Rough figures, taken from calculations and perturbed at random.

The predicted energy of the lowest-lying structure found with net charge -1 and pair distance 4.54 Å, referenced to the closest pair for the Ba_Hf–Nb_Hf pair in monoclinic hafnium dioxide, using approximate r2SCAN meta-GGA, is about 0.46 eV.
The entry for AlP(110) on TiPtSn(110) records the approximate r²SCAN+rVV10 with HSE06 band edges conduction-band edge of AlP above that of TiPtSn as 0.25 eV.
With the approximate HSE06 with spin–orbit coupling functional, the conduction-band edge of In0.375Ga0.625As0.375Sb0.625 above that of Al0.375Ga0.625As0.4375Sb0.5625 for Al0.375Ga0.625As0.4375Sb0.5625/In0.375Ga0.625As0.375Sb0.625 on InP0.8125Sb0.1875(001) works out to -0.47 eV.
As for BeTe(001) covered by TaB (remark: this method failed its lab check), the p-type SBH with approximate r²SCAN with HSE06 band edges comes out at 0.15 eV.
For B for Si in the film (site 10, with 6 Ti and 1 Si as neighbours) at a contact of amorphous Ti0.50Si0.50 on Si, sample 17, the n-SBH change expected from approximate r²SCAN (Ansatz, on VASP's structure) is about -0.02 eV.
What does approximate HSE06 hybrid DFT give for the migration barrier in the (0 0 1) plane of Ga migration by the interstitial mechanism in LiTaO3 (R3c, rhombohedral, charge +3)? about 3.0 eV.
Approximate r2SCAN meta-GGA | Zn in place of Al or Ga at the interface of Al0.5Ga0.5As on GaAs(001) (1.56×10¹⁴ per cm²) | segregation energy E_seg from the GaAs interior | about 0.0 eV
The approximate HSE06 hybrid DFT data give the migration energy (E_m) parallel to [0 1 0] for interstitial helium (He_i) diffusion in θ-aluminium oxide (neutral charge state) as about 1.0 eV.
For the metastable (+/0) donor level below the conduction band for the N_O–N_O pair in m-hafnium dioxide, the approximate HSE06 hybrid DFT value is 2.2 eV.
We report the approximate r²SCAN+rVV10 interfacial work of separation for SnF4(001) with an AgInTe2(001) overlayer as 0.32 J/m2.
Question: For B replacing Ge or Si at the interface between Si0.5Ge0.5 and the Si(111) substrate (1.95×10¹⁴ cm⁻²) (remark: the alloy is an ordered stand-in), what is the substitutional impurity energy on the silicon site in the second atomic plane of Si0.5Ge0.5, referenced to the principal interface site in approximate r2SCAN meta-GGA? Answer: about 0.0 eV.
Q: What is the approximate r²SCAN (Ansatz) segregation energy normalized by the number of defects for a Σ5(310) grain boundary in Co with Si in hole 1? A: -0.41 eV.
For the conduction-band edge of GaSb above that of Al0.1875Ga0.8125As0.0625Sb0.9375 for the Al0.1875Ga0.8125As0.0625Sb0.9375/GaSb interface, strained to GaSb (110), the approximate HSE06 with spin–orbit coupling value is 0.14 eV.
